Q: What does ML-r2SCAN+U give for AlVO2 (C2/m)?
A: The volume scaling exponent of the magnetic moment is 0.53.

Q: What does ML-r2SCAN give for Fe₃Ni₃B₄Pt₃Rh₃ (P2₁/m)?
A: The volume scaling exponent of the magnetic moment is 0.56.

Task: estimate the ML-r2SCAN result for Cr6Ni6IrPd27Au3 (I4mm).
Answer: volume scaling exponent of the magnetic moment 0.72

Task: estimate the ML-r2SCAN+rVV10 result for Cu₄Ge₃ZrO₁₂ (Pmm2).
Answer: volume scaling exponent of the magnetic moment 0.07

Q: What does ML-r2SCAN+U give for rubidium cerium bromide (RbCe₂Br₇) (Pnma)?
A: The volume scaling exponent of the magnetic moment is -0.01.

Q: What does ML-r2SCAN give for the V-La-Sn compound V₆LaSn (Pm3̄)?
A: The volume scaling exponent of the magnetic moment is 3.27.

Task: estimate the ML-r2SCAN result for the Zr-Cr-Rh compound ZrCrRh (Pnma).
Answer: volume scaling exponent of the magnetic moment 1.17

Q: What does ML-r2SCAN give for manganese hafnium sulfide (Mn₂Hf₃S₈) (C2/m)?
A: The volume scaling exponent of the magnetic moment is 0.15.

Q: What does ML-r2SCAN+U give for V₇CrSe₇F₂₃ (P4/mbm)?
A: The volume scaling exponent of the magnetic moment is 0.05.

Task: estimate the ML-r2SCAN+rVV10 result for chromium tin vanadium telluride (Cr₂SnVTe₆) (R3).
Answer: volume scaling exponent of the magnetic moment 0.56

Task: estimate the ML-r2SCAN result for Fe₅Ni₂Ag₂Pd₂Pt (Amm2).
Answer: volume scaling exponent of the magnetic moment 0.36

Task: estimate the ML-r2SCAN+U result for magnesium iron cobalt oxide (Mg₃Fe₁₆CoO₂₂) (C2/c).
Answer: volume scaling exponent of the magnetic moment 0.13

Task: estimate the ML-r2SCAN+U+rVV10 result for CuMn3O8 (R-3m).
Answer: volume scaling exponent of the magnetic moment 0.15

Q: What does ML-r2SCAN give for the Zr-Cu-In compound Zr₄Cu₃In (Pmm2)?
A: The volume scaling exponent of the magnetic moment is 1.67.

Task: estimate the ML-r2SCAN result for FeMn₂PN (C2/m).
Answer: volume scaling exponent of the magnetic moment 1.13

Q: What does ML-r2SCAN give for CuSiGaSe3 (Cm)?
A: The volume scaling exponent of the magnetic moment is 0.40.

Q: What does ML-r2SCAN give for yttrium cobalt silicide (Y₂Co₃Si₅) (C2/c)?
A: The volume scaling exponent of the magnetic moment is 4.72.

Q: What does ML-r2SCAN+U give for BaCo(SeO₄)₂ (R3̄)?
A: The volume scaling exponent of the magnetic moment is -0.01.

Q: What does ML-r2SCAN+rVV10 give for Ge₂MoS₇ (Pc)?
A: The volume scaling exponent of the magnetic moment is 0.28.

Q: What does ML-r2SCAN give for Mn₂Tc₄SnPdC₄ (Cmm2)?
A: The volume scaling exponent of the magnetic moment is 1.18.

Task: estimate the ML-r2SCAN+U result for Ba2Co3Te10 (C2/m).
Answer: volume scaling exponent of the magnetic moment 2.08

Task: estimate the ML-r2SCAN result for Hf6Sc2CoGe2 (P-6).
Answer: volume scaling exponent of the magnetic moment 4.46

Task: estimate the ML-r2SCAN result for Ca₂CuAlPSe₃ (P4/nmm).
Answer: volume scaling exponent of the magnetic moment 0.71

Task: estimate the ML-r2SCAN result for MoCrRh4 (Amm2).
Answer: volume scaling exponent of the magnetic moment 1.97

Task: estimate the ML-r2SCAN+U result for MnZr(AsO₄)₂ (I4̄m2).
Answer: volume scaling exponent of the magnetic moment 0.07

Q: What does ML-r2SCAN+U give for NaCo2W2O10H3 (C2/m)?
A: The volume scaling exponent of the magnetic moment is 0.00.

Q: What does ML-r2SCAN+U give for magnesium nickel barium fluoride (MgNiBaF₆) (P4₂nm)?
A: The volume scaling exponent of the magnetic moment is -0.03.

Q: What does ML-r2SCAN+U give for NiSe3O9 (Cc)?
A: The volume scaling exponent of the magnetic moment is -0.02.

Q: What does ML-r2SCAN give for Sc2FePt4Ge2 (I4/mmm)?
A: The volume scaling exponent of the magnetic moment is 0.60.

Q: What does ML-r2SCAN give for MgSc3VS8 (R3m)?
A: The volume scaling exponent of the magnetic moment is 0.51.

Q: What does ML-r2SCAN give for GaCo2P2 (I4/mmm)?
A: The volume scaling exponent of the magnetic moment is 3.05.